# Approximate values from a learned model for possibly hypothetical materials

[ML-HSE06 hybrid DFT] MgHgSe2 (P-4m2), Al on Mg's site (remark: further charges may be stable): transition level ε(1+/0) measured from the VBM = 1.5 eV
[ML-r2SCAN with HSE06 band edges] NaZn₄P₃ (R-3m, no. 166), substitutional Si impurity at the Zn site (Si_Zn) (remark: further charges may be stable): transition level ε(1+/0) measured from the VBM = 0.9 eV